These calculated values have been blurred a little, so none is exact.

The approximate hybrid DFT (HSE06) result for the metastable (-/2-) CTL above the VBM of C on Si's site next to C on Si's site in beta-Si3N4 (P63/m) is about 3.30 eV.
This section concerns a zirconium–oxygen divacancy (V_Zr–V_O) in ZrSiO4 (I4_1/amd), whose metastable (+/0) CTL below the CBM in approximate hybrid DFT (HSE06) is about 5.6 eV.
The table lists the approximate PBE0 (5-/6-) CTL above the VBM for a vacancy–titanium defect pair (V_Hf–Ti_Hf) in o-HfO2 (Pca2_1) (remark: Ti_Hf–v_Hf(-5) may not be converged; Ti_Hf–v_Hf(-6) may not be converged; Ti_Hf–v_Hf can rearrange into a lower defect) as 5.83 eV.
System: a beryllium–arsenic defect pair (Be_C–As_C) in C (Fd-3m); functional: approximate hybrid DFT (HSE06); binding energy for n-type limit, EF = Ec (> 0 is attractive): about 2.17 eV.
